# Values estimated by a neural network (not calculations)

When Cu(111) on Li2SiO3(100) (lithium metasilicate structure) is calculated with ML-r2SCAN+rVV10 with HSE06 band edges, the Ec − EF at the interface is 3.6 eV. When the gallium nitride (10−10)–ruthenium aluminide (110) interface is calculated with ML-r2SCAN+rVV10 with HSE06 band edges, the Ec − EF at the interface is 1.4 eV. We ran ML-r2SCAN+rVV10 with HSE06 band edges on the layered boron nitride-type boron nitride (0001)–iridium(111) interface and found that its Ec − EF at the interface is 4.0 eV. When Zr(0001) on In2O3(01−12) (corundum structure) is calculated with ML-r2SCAN+rVV10 with HSE06 band edges, the Ec − EF at the interface is -0.6 eV. When the ZrO2-terminated barium zirconate (001)–ruthenium(0001) interface is calculated with ML-r2SCAN+rVV10 with HSE06 band edges, the Ec − EF at the interface is 1.8 eV. We ran ML-r2SCAN+rVV10 with HSE06 band edges on CuAu(101) on AlPO4(10−12) (berlinite structure) and found that its Ec − EF at the interface is 3.2 eV. We ran ML-r2SCAN+rVV10 with HSE06 band edges on K(110) on B2O3(01−11) (trigonal boria structure) and found that its Ec − EF at the interface is 1.4 eV.